crystal & symmetry & method & result \\
\hline
C₁₀H₄Br₄Se₂ & P-1, No. 2 & ML-r2SCAN+rVV10 & K 12 GPa \\
CaPd₃O₄ & Pm-3n, No. 223 & ML-DFT-r2SCAN & ρ_0 × λ 107 ×10⁻¹⁶ Ω m² \\